# Learned estimates of DFT results for materials that may not exist (not simulated directly)

[ML-r2SCAN] (011) Gd3VO7 surface [C2221], from the bulk band edges: ionization potential (IP) = 6.19 eV
[ML-r²SCAN+rVV10] FrKSr4SnI6 [R-3m]: mh = 1.06 m₀
[ML-r²SCAN+rVV10 with HSE06 band edges] Fm-3m LiF(100) contacted by I4/mmm TiH2(101) (remark: this method failed a lab check): n-type barrier height = 5.36 eV
[ML-DD-RSH-CAM] SrGa2As2 [P21/c], As vacancy (V_As) (remark: further charges may be stable): (+/0) thermodynamic transition level above the valence band edge = 0.80 eV
[ML-RPBE] (100) ScZr3AlN3 surface [Pm-3m]: DFT-RPBE adsorption energy E_ads of H = -0.47 eV
[ML-r²SCAN with HSE06 band edges] Bi4IrO9 [R-3c], C substituting for Bi (C_Bi), under the most favorable growth conditions for the defect (remark: further charges may be stable): defect formation enthalpy with the Fermi energy at midgap = 2.50 eV
[ML-r2SCAN] BaLaNbO5 [P4/nmm] (remark: without LO-TO splitting): highest Γ-point phonon frequency = 852 cm^-1
[ML-HSE06] K4Ti2(PO4)F9 [I222]: estimated energy gap = 5.03 eV
[ML-r2SCAN] crystalline V3YN4/a-ZrO2, with 7 O/nm² at the interface (remark: a learned potential made the glass; this method failed a lab check): effective work function = 4.65 eV
[ML-r²SCAN+U] Cu2FeTi3(BrO4)6 [P1]: plasma frequency ωp = 0.27 eV
[ML-HSE06] CuMg14ZnO16 [Pmmm]: estimated energy gap = 2.90 eV
[ML-r2SCAN] (114) KNaCdSnS4 surface [I-4]: ionization potential (IP) = 5.55 eV